Estimated by a model fitted to DFT

According to estimated r2SCAN+rVV10, the MnF2 (101) [P42/mnm]/Ba3V2O8 (0001) [R-3m] interface has a work of separation of 0.44 J/m².
At the estimated r2SCAN+rVV10 level, the Ta2Te3 (20-1) [C2/m]/Nb3Ge (100) [Pm-3n] interface shows a work of separation of 1.68 J/m².
According to estimated r2SCAN+rVV10, the Ti5Al2C3 (0001) [R-3m]/MgAu (110) [Pm-3m] interface has a work of separation of 3.24 J/m².
At the estimated r2SCAN+rVV10 level, the CoSi (110) [P213]/MgTe2O5 (001) [Pbcn] interface (remark: this method failed a lab check: work of separation) shows a work of separation of 0.95 J/m².
At the estimated r2SCAN+rVV10 level, Pb (111) bonded to TiSi (001) (FeB structure) (remark: this method has passed no lab check, and failed one on pairs that react) shows a work of separation of 1.41 J/m².
According to estimated r2SCAN+rVV10, the WN (10-12) [P-6m2]/CuAu3 (111) [Pm-3m] interface has a work of separation of 3.6 J/m².
According to estimated r2SCAN+rVV10, the Tc (10-10) [P63/mmc]/Ni3Se2 (10-11) [R32] interface has a work of separation of 2.77 J/m².
According to estimated r2SCAN+rVV10, AgMg (110) bonded to OsO2 (110) (rutile structure) (remark: this method has passed no lab check, and failed one on pairs that react) has a work of separation of 2.44 J/m².
According to estimated r2SCAN+rVV10, Mg (0001) bonded to TaN-terminated Ta2N (−12−11) (ε-Fe2N structure) (remark: this method has passed no lab check, and failed one on pairs that react) has a work of separation of 2.54 J/m².
At the estimated r2SCAN+rVV10 level, the TiB2 (10-12) [P6/mmm]/InP (110) [F-43m] interface (remark: this method failed a lab check: work of separation) shows a work of separation of 2.19 J/m².
At the estimated r2SCAN+rVV10 level, the GaP (110) [F-43m]/Cs2O (10-14) [R-3m] interface shows a work of separation of 0.47 J/m².
At the estimated r2SCAN+rVV10 level, the Ti3O (10-11) [P-31c]/Hf (10-10) [P63/mmc] interface shows a work of separation of 4.02 J/m².
At the estimated r2SCAN+rVV10 level, the TaN (100) [Fm-3m]/MnAs (10-11) [P63/mmc] interface shows a work of separation of 1.82 J/m².
At the estimated r2SCAN+rVV10 level, the VH2 (110) [Fm-3m]/Nb3S4 (10-10) [P63/m] interface shows a work of separation of 1.8 J/m².
At the estimated r2SCAN+rVV10 level, R-3m NaRhO2(10-14) on C2/m MgV2O6(001) shows a work of separation of 1.26 J/m².
At the estimated r2SCAN+rVV10 level, the HoTl (110) [Pm-3m]/Li2Te (110) [Fm-3m] interface (remark: this method failed a lab check: work of separation) shows a work of separation of 0.82 J/m².
At the estimated r2SCAN+rVV10 level, Zn (0001) bonded to Ti-terminated Ti3SiC2 (0001) (312 MAX structure) (remark: this method has passed no lab check, and failed one on pairs that react) shows a work of separation of 3.41 J/m².
According to estimated r2SCAN+rVV10, the Hf5Te4 (100) [I4/m]/Zr3Ge (100) [P42/n] interface has a work of separation of 1.69 J/m².
At the estimated r2SCAN+rVV10 level, the Ti3AlC2 (0001) [P63/mmc]/NaCl (100) [Fm-3m] interface (remark: this method failed a lab check: work of separation) shows a work of separation of 0.59 J/m².
According to estimated r2SCAN+rVV10, the TaAs (101) [I41md]/GeTe (11-20) [R3m] interface (remark: this method failed a lab check: work of separation) has a work of separation of 1.42 J/m².
According to estimated r2SCAN+rVV10, the LaGa2 (0001) [P6/mmm]/VIr3 (110) [Pm-3m] interface has a work of separation of 3.95 J/m².
At the estimated r2SCAN+rVV10 level, P63/mmc Pr(0001) on I4/mmm WSi2(001) shows a work of separation of 3.5 J/m².
According to estimated r2SCAN+rVV10, Im-3m V(110) on Im-3m Na(100) has a work of separation of 1.2 J/m².
At the estimated r2SCAN+rVV10 level, the InBi (001) [P4/nmm]/MgTe2 (100) [Pa-3] interface (remark: this method failed a lab check: work of separation) shows a work of separation of 0.45 J/m².